Estimates for ideal, clean interfaces

estimated r²SCAN+rVV10 predicts that a Co$_2$MnGa(100) (Fm-3m)/Cu$_2$CdSnTe$_4$(001) (I-42m) junction (remark: this method failed a lab check: work of separation) has a work of separation W$_{sep}$ of 2.07 J m-2.
estimated r²SCAN+rVV10 gives a Ta$_2$GaC(0001) (P6$_3$/mmc)/Xe(111) (Fm-3m) junction (remark: this method failed a lab check: work of separation) a work of separation W$_{sep}$ of 0.25 J m-2.
estimated r²SCAN+rVV10 gives a Sr$_2$Nb$_2$O$_7$(010) (Cmc2$_1$)/CaSnO$_3$(10-14) (R-3) junction a work of separation W$_{sep}$ of 1.21 J m-2.
estimated r²SCAN+rVV10 predicts that P63/mmc Nb2GaC(0001) on F-43m AlP(110) (remark: this method failed a lab check: work of separation) has a work of separation W$_{sep}$ of 3.12 J m-2.
estimated r²SCAN+rVV10 gives an AuSn$_4$(010) (Ccce)/NdCd(111) (Pm-3m) junction a work of separation W$_{sep}$ of 2.14 J m-2.
estimated r²SCAN+rVV10 gives an Au(110) (Fm-3m)/ZrSi$_2$(001) (Cmcm) junction a work of separation W$_{sep}$ of 2.63 J m-2.
estimated r²SCAN+rVV10 predicts that a Ti$_2$AlC(0001) (P6$_3$/mmc)/PbO(100) (Pbcm) junction (remark: this method failed a lab check: work of separation) has a work of separation W$_{sep}$ of 1.48 J m-2.
estimated r²SCAN+rVV10 gives a ZrMo$_2$(110) (Fd-3m)/InAs(110) (F-43m) junction (remark: this method failed a lab check: work of separation) a work of separation W$_{sep}$ of 2.67 J m-2.
estimated r²SCAN+rVV10 predicts that a MoB$_2$(01-12) (R-3m)/LiRhO$_2$(0001) (R-3m) junction (remark: this method failed a lab check: work of separation) has a work of separation W$_{sep}$ of 1.74 J m-2.
estimated r²SCAN+rVV10 predicts that R-3m SrCN2(01-12) on Fm-3m CdO(100) has a work of separation W$_{sep}$ of 0.75 J m-2.
estimated r²SCAN+rVV10 predicts that a CoSi$_2$(110) (Fm-3m)/Nb$_3$Ge(110) (Pm-3n) junction has a work of separation W$_{sep}$ of 4.42 J m-2.
estimated r²SCAN+rVV10 gives a V$_5$Si$_3$(101) (I4/mcm)/CdAs$_2$O$_6$(10-11) (P-31m) junction (remark: this method failed a lab check: work of separation) a work of separation W$_{sep}$ of 3.16 J m-2.
estimated r²SCAN+rVV10 gives a ZrGe(001) (Pnma)/Co$_2$MnGe(111) (Fm-3m) junction a work of separation W$_{sep}$ of 4.13 J m-2.
estimated r²SCAN+rVV10 predicts that a WC(11-20) (P-6m2)/SrMg$_2$Bi$_2$(0001) (P-3m1) junction (remark: this method failed a lab check: work of separation) has a work of separation W$_{sep}$ of 1.98 J m-2.
estimated r²SCAN+rVV10 gives Fddd TiSi2(001) on I4/mmm In(110) a work of separation W$_{sep}$ of 1.48 J m-2.
estimated r²SCAN+rVV10 gives Fm-3m Ag(100) on P42/ncm AuBr(001) (remark: this method failed a lab check: work of separation) a work of separation W$_{sep}$ of 0.57 J m-2.
estimated r²SCAN+rVV10 gives a Ru(0001) (P6$_3$/mmc)/TlAgTe(100) (Pnma) junction (remark: this method failed a lab check: work of separation) a work of separation W$_{sep}$ of 1.79 J m-2.
estimated r²SCAN+rVV10 gives a Mo$_3$Te$_4$(01-12) (R-3)/LiB$_3$O$_5$(100) (Pna2$_1$) junction (remark: this method failed a lab check: work of separation) a work of separation W$_{sep}$ of 0.52 J m-2.
estimated r²SCAN+rVV10 gives Fddd TiSi2(001) on Pm-3m YPt3(110) a work of separation W$_{sep}$ of 4.55 J m-2.
estimated r²SCAN+rVV10 predicts that P63/mmc Er(10-10) on Fm-3m SrF2(111) (remark: this method failed a lab check: work of separation) has a work of separation W$_{sep}$ of 0.8 J m-2.
estimated r²SCAN+rVV10 gives Rh(111)/InTaO$_4$(−111) (remark: this method failed a lab check: a work of adhesion's change between two substrates) a work of separation W$_{sep}$ of 1.47 J m-2.
estimated r²SCAN+rVV10 predicts that a CdBr$_2$(0001) (P6$_3$mc)/MgTi$_2$O$_5$(001) (Cmcm) junction has a work of separation W$_{sep}$ of 0.29 J m-2.
estimated r²SCAN+rVV10 gives R-3m TlSbTe2(0001) on R-3m KDyS2(0001) a work of separation W$_{sep}$ of 0.47 J m-2.
estimated r²SCAN+rVV10 predicts that P63mc CdS(11-20) on Fm-3m KCl(100) has a work of separation W$_{sep}$ of 0.24 J m-2.